Machine-learning estimates

[ML-r2SCAN with hybrid band edges] Ga₂AsP with an a-B₀.₈N₀.₂O₁.₇ overlayer (remark: a learned potential made the glass; this method failed a lab check): ΔEc (B₀.₈N₀.₂O₁.₇ minus Ga₂AsP) = 2.69 eV
[ML-r2SCAN with HSE06 band edges] 1:2 ordered perovskite Nb₂MgBa₃O₉, oxygen-site fluorine (F_O) (remark: further charges may be stable): (+/0) level relative to the valence band maximum = 3.91 eV
[ML-r2SCAN+rVV10] amorphous Si₃₀Ca₉O₄₅.₂N₁₅.₉ (remark: a learned potential made the glass): density = 2.68 g/cm³
[ML-r2SCAN+rVV10] amorphous Zn₂₉.₂La₁₅.₁Zr₄.₄O₃₂.₉N₁₈.₅ (remark: a learned potential made the glass): density = 5.85 g/cm³